Wherever a method is named below, the value is a machine-learned estimate of what it would give, not a calculation or measurement. Some random noise has been added.

When the V(110)/LiTaO3(10-10) (lithium niobate type) boundary decorated with Al at an areal density of 9.2 nm^-2 (remark: this method failed a lab check: a work of adhesion's change between two substrates) is treated with ML-predicted r²SCAN+rVV10, the work of adhesion (energy per area to part the interface into relaxed surfaces, leaving the impurity where the energy is lower) is about 1.4 J/m².
The ML-predicted r²SCAN+rVV10 work of separation (relaxed separated slabs minus the joined interface, per unit area, with the impurity on its preferred side) for TiAl(101) on ZrO2(210) (polar orthorhombic hafnia structure) with 7.8e14 atoms/cm² of Mn trapped beneath the film (remark: this method failed a lab check: a work of adhesion's change between two substrates) is 1.8 J/m².
Our ML-predicted r²SCAN estimate of the film-substrate work of separation (including relaxation, with the impurity remaining on the surface where it is more stable) for Al3Sc(111) bonded to YOF(0001) (rhombohedral oxyfluoride type) with a sheet density of 8.1e14 B atoms per cm² in between (remark: not checked against measurements) is 0.5 J/m².
Question: For Pd(111) on MoC(10-10) (tungsten carbide type) with a sheet density of 7.3e14 C atoms per cm² between them (remark: this method has passed no lab check, and failed one on pairs that react), what is the relaxed separation work (lower of the values for leaving the impurity on the film or on the substrate) in ML-predicted r²SCAN+rVV10? Answer: about 3.5 J/m².
Evaluating the relaxed film-substrate work of separation for the Fe(110)/BaO-terminated BaTiO3(001) (cubic perovskite type) stack with an amount of F equivalent to 0.13 ML between the layers (remark: this method failed a lab check: a work of adhesion's change between two substrates) with ML-predicted r²SCAN+rVV10 gives 0.36 J/m².
The short answer is that the ML-predicted r²SCAN relaxed adhesion energy (work per area to split the interface, minimized over which surface keeps the impurity) for Cu(001) bonded to V-terminated V2AlC(0001) (211 MAX type) with 1.2e15 atoms/cm² of B in between (remark: not checked against measurements) is 3.3 J/m².
The ML-predicted r²SCAN prediction for the relaxed separation energy per unit area of the Ag(111)/TeO2(101) (paratellurite type) interface after the addition of 10.4 atoms/nm² of Cl (remark: not checked against measurements) is about 0.2 J/m².
System: Cu(001) in contact with VN(110) (rock salt type) across an interface containing 5.6e14 atoms/cm² of O (remark: not checked against measurements); functional: ML-predicted r²SCAN; relaxed interfacial work of separation: about 1.2 J/m².
With the ML-predicted r²SCAN+rVV10 functional, the interfacial work of separation (both surfaces relaxed, impurity retained by the one that binds it more strongly) for Ga2O3(100) (β-gallia structure) covered first with an amount of F equivalent to 1/2 ML and then with Zn(0001) (remark: this method failed a lab check: a work of adhesion's change between two substrates) works out to 0.6 J/m².
The ML-predicted r²SCAN+rVV10 prediction for the relaxed separation work of an interface holding Cl at 5.3 atoms per nm² between Mo(110) and Ta3N5(110) (pseudobrookite type) (remark: this method failed its lab check) is 0.50 J/m².
The ML-predicted r²SCAN work of separation (relaxed, with the impurity staying on whichever surface gives the lower energy) for the Sb(0001)/W2B(101) (CuAl2 type) interface with 1/2 ML of O (remark: not checked against measurements) is about 0.92 J/m².
Entry for an interface holding 6.9e14 N atoms per square centimetre between Ta(110) and Nb2O5(111) (B-type pentoxide type) (remark: not checked against measurements): ML-predicted r²SCAN interfacial work of separation = 1.3 J/m².
Note on Cd(0001) on B-terminated AlB2(0001) (aluminium diboride type) with C impurities at 9.2e14 cm⁻² where the two meet (remark: not checked against measurements): relaxed work of separation with ML-predicted r²SCAN is 0.33 J/m².
